Properties predicted by machine learning for known or invented materials (not first-principles results):

We ran an ML model of the study of adsorption in HSE06+D4 (starting from r2SCAN's structures) on a (2 0 1)-oriented surface of GaBaSbO5 in C2/c and found that its ΔE_ads(CO) at the HSE06-D4 level is -0.76 eV. We ran an ML model of the study of adsorption in HSE06 (starting from r2SCAN's structures) on the (110) surface of Ga13Sn3 in Pm-3m and found that its H adsorption energy (HSE06) is 0.20 eV.